Pmmn Ag3Sn(001) on I4/mmm PbF4(001) was studied in ML-r2SCAN+rVV10 with HSE06 band edges (remark: this method failed a lab check), where its hole barrier equals 3.9 eV.
Fm-3m Pt(110) on top of P4_2/mnm MgSb2O6(101) was studied in ML-r2SCAN+rVV10 with HSE06 band edges (remark: this method failed a lab check), where its hole barrier equals 2.5 eV.
P-3m1 Sc2C(10-10) on Pm-3m SrTiO3(110) was studied in ML-r2SCAN+rVV10 with HSE06 band edges (remark: this method failed a lab check), where its hole barrier equals 3.3 eV.
Within ML-r2SCAN+rVV10 with HSE06 band edges, P-62m TaN(10-11) on top of P2_1/c La2SiO5(100) (remark: this method failed a lab check) is found to have a hole barrier of 4.1 eV.
Fm-3m Pd(111) on top of I-42d MgGeAs2(110), coincidence cell 2 was studied in ML-r2SCAN+rVV10 with HSE06 band edges (remark: this method failed a lab check), where its hole barrier equals 0.8 eV.
Within ML-r2SCAN+rVV10 with HSE06 band edges, Pm-3m BaNbO3(111) on top of Pnma Sb2Se3(101) (remark: this method failed a lab check) is found to have a hole barrier of 1.0 eV.
P6_3/mmc Zr(0001) on top of C2/c Y2SiO5(10-1) was studied in ML-r2SCAN+rVV10 with HSE06 band edges (remark: this method failed a lab check), where its hole barrier equals 5.1 eV.
Within ML-r2SCAN+rVV10 with HSE06 band edges, Cmcm CaAg(001) on P42/mnm SnO2(100) (remark: this method failed a lab check) is found to have a hole barrier of 3.5 eV.
Within ML-r2SCAN+rVV10 with HSE06 band edges, P6_3/mmc Ti2InN(0001) on top of Pnma PrScO3(100) (remark: this method failed a lab check; 4f levels left out) is found to have a hole barrier of 4.7 eV.
Fm-3m TiC(100) on F-43m AlSb(110) was studied in ML-r2SCAN+rVV10 with HSE06 band edges (remark: this method failed a lab check), where its hole barrier equals 0.6 eV.
Within ML-r2SCAN+rVV10 with HSE06 band edges, Pm-3m TbMg(110) on Fm-3m CdF2(111) (remark: this method failed a lab check; 4f levels left out) is found to have a hole barrier of 5.1 eV.
P4/mmm Ba2Nb5O9(001) on top of F-43m AlP(110) was studied in ML-r2SCAN+rVV10 with HSE06 band edges (remark: this method failed a lab check), where its hole barrier equals 1.9 eV.
Fm-3m Ca(100) on I-42m NiSi3P4(100) was studied in ML-r2SCAN+rVV10 with HSE06 band edges (remark: this method failed a lab check), where its hole barrier equals 0.5 eV.
Within ML-r2SCAN+rVV10 with HSE06 band edges, I4/m Hf5Te4(100) on top of R-3m GeSb2Te4(0001) (remark: this method failed a lab check) is found to have a hole barrier of 0.4 eV.
P4_2/mnm IrO2(100) on top of Fd-3m Lu2Sn2O7(110) was studied in ML-r2SCAN+rVV10 with HSE06 band edges (remark: this method failed a lab check), where its hole barrier equals 2.5 eV.
Within ML-r2SCAN+rVV10 with HSE06 band edges, Fm-3m VN(100) on top of P4_12_12 SiO2(001) (remark: this method failed a lab check) is found to have a hole barrier of 4.2 eV.
Within ML-r2SCAN+rVV10 with HSE06 band edges, P6_3/mmc Tb(10-10) on top of F-43m CuCl(110) (remark: this method failed a lab check; 4f levels left out) is found to have a hole barrier of 1.7 eV.
Within ML-r2SCAN+rVV10 with HSE06 band edges, Fm-3m TaN(100) on top of C2/c Ta2O5(100) (remark: this method failed a lab check) is found to have a hole barrier of 4.3 eV.
P4/mmm CuAu(101) on top of Fm-3m BaO(100), coincidence cell 2 was studied in ML-r2SCAN+rVV10 with HSE06 band edges (remark: this method failed a lab check), where its hole barrier equals 1.7 eV.
Within ML-r2SCAN+rVV10 with HSE06 band edges, P4/mmm CoPt(001) on P4/nmm ThOS(001) (remark: this method failed a lab check) is found to have a hole barrier of 1.9 eV.
P2_1/c Co2Al9(001) on top of P2_13 RuSi(110) was studied in ML-r2SCAN+rVV10 with HSE06 band edges (remark: this method failed a lab check), where its hole barrier equals 0.2 eV.
Within ML-r2SCAN+rVV10 with HSE06 band edges, P63/mmc PtSn(10-10) on Fm-3m NiO(100) (remark: this method failed a lab check) is found to have a hole barrier of 2.1 eV.
P-6m2 WN(0001) on P-3m1 BaMg2As2(0001) was studied in ML-r2SCAN+rVV10 with HSE06 band edges (remark: this method failed a lab check), where its hole barrier equals 1.3 eV.
Pm-3m YZn(100) on top of P-6m2 GaSe(0001) was studied in ML-r2SCAN+rVV10 with HSE06 band edges (remark: this method failed a lab check), where its hole barrier equals 0.6 eV.